Estimated by a model fitted to DFT

{"formula": "Fm-3m Yb (100) on a Fm-3m Co (100) substrate", "xc": "ML-estimated r²SCAN+rVV10", "work of separation W_sep [J/m^2]": 2.45}
{"formula": "Pm-3n V3Si (100) on a F-43m BP (110) substrate", "xc": "ML-estimated r²SCAN+rVV10", "remark": "this method failed a lab check: work of separation", "work of separation W_sep [J/m^2]": 3.23}
{"formula": "R-3m PtCoO2(11-20) on I41/amd YPO4(110)", "xc": "ML-estimated r²SCAN+rVV10", "remark": "this method failed a lab check: work of separation", "work of separation W_sep [J/m^2]": 1.02}
{"formula": "P6/mmm VB2 (10-11) on a Fm-3m Al (111) substrate", "xc": "ML-estimated r²SCAN+rVV10", "work of separation W_sep [J/m^2]": 2.43}
{"formula": "I4/mmm WSi2 (110) on a P63/mcm Hf5Si3 (0001) substrate", "xc": "ML-estimated r²SCAN+rVV10", "work of separation W_sep [J/m^2]": 3.84}
{"formula": "Fm-3m SrO (100) on a C2/m ZnV2O6 (001) substrate", "xc": "ML-estimated r²SCAN+rVV10", "work of separation W_sep [J/m^2]": 0.75}
{"formula": "P63/mmc BN (0001) on a P63/mmc Na3As (10-10) substrate", "xc": "ML-estimated r²SCAN+rVV10", "work of separation W_sep [J/m^2]": 0.22}
{"formula": "P-62m Pt2Ge (10-11) on a P42/mnm RuIn3 (001) substrate", "xc": "ML-estimated r²SCAN+rVV10", "remark": "this method failed a lab check: work of separation", "work of separation W_sep [J/m^2]": 2.48}
{"formula": "P21/m MoTe2 (001) on a P-3m1 HfTe2 (0001) substrate", "xc": "ML-estimated r²SCAN+rVV10", "work of separation W_sep [J/m^2]": 0.28}
{"formula": "Fm-3m Ni(100) on I-43d Cu15Si4(100)", "xc": "ML-estimated r²SCAN+rVV10", "work of separation W_sep [J/m^2]": 4}
{"formula": "Pnma SrRuO3 (010) on an Ibam SiS2 (110) substrate", "xc": "ML-estimated r²SCAN+rVV10", "remark": "this method failed a lab check: work of separation", "work of separation W_sep [J/m^2]": 0.52}
{"formula": "Fm-3m HgF2 (111) on a R-3m Al4C3 (0001) substrate", "xc": "ML-estimated r²SCAN+rVV10", "work of separation W_sep [J/m^2]": 1.93}
{"formula": "Pnma Cr3C (001) on a Fm-3m Cs2GeF6 (111) substrate", "xc": "ML-estimated r²SCAN+rVV10", "remark": "this method failed a lab check: work of separation", "work of separation W_sep [J/m^2]": 0.62}
{"formula": "Pa-3 CuS2 (100) on a Fdd2 Sr3As4 (110) substrate", "xc": "ML-estimated r²SCAN+rVV10", "remark": "this method failed a lab check: work of separation", "work of separation W_sep [J/m^2]": 0.98}
{"formula": "P-31m Li2ZrF6(10-10) on Pmn21 Ag3PS4(100)", "xc": "ML-estimated r²SCAN+rVV10", "work of separation W_sep [J/m^2]": 0.29}
{"formula": "Fm-3m Au (111) on a Pmmn Ag3Sn (001) substrate", "xc": "ML-estimated r²SCAN+rVV10", "work of separation W_sep [J/m^2]": 1.84}
{"formula": "Pm-3m ScAl3(110) on P63/mmc Re(10-10)", "xc": "ML-estimated r²SCAN+rVV10", "work of separation W_sep [J/m^2]": 3.54}
{"formula": "P4/nmm PaAs2 (001) on a P6/mmm HfB2 (11-20) substrate", "xc": "ML-estimated r²SCAN+rVV10", "work of separation W_sep [J/m^2]": 2.15}
{"formula": "Pnma Pt2Ge3 (100) on a F-43m TbNiSb (110) substrate", "xc": "ML-estimated r²SCAN+rVV10", "remark": "this method failed a lab check: work of separation", "work of separation W_sep [J/m^2]": 2.35}
{"formula": "Pnma NdRhO3 (100) on a P-3m1 SrZn2P2 (10-11) substrate", "xc": "ML-estimated r²SCAN+rVV10", "work of separation W_sep [J/m^2]": 1.49}
{"formula": "Pm-3m Cu3Au(111) on Im-3m W(111)", "xc": "ML-estimated r²SCAN+rVV10", "work of separation W_sep [J/m^2]": 3.78}
{"formula": "Cu3Au (111) on top of tugarinovite-structured WO2 (100)", "xc": "ML-estimated r²SCAN+rVV10", "remark": "this method has passed no lab check, and failed one on pairs that react", "work of separation W_sep [J/m^2]": 1.47}
{"formula": "P42/mnm IrO2 (110) on an I4/mmm La2BiO2 (101) substrate", "xc": "ML-estimated r²SCAN+rVV10", "work of separation W_sep [J/m^2]": 2.47}
{"formula": "P6/mmm YGa2(11-20) on F-43m AlAs(111)A", "xc": "ML-estimated r²SCAN+rVV10", "remark": "this method failed a lab check: work of separation", "work of separation W_sep [J/m^2]": 2.12}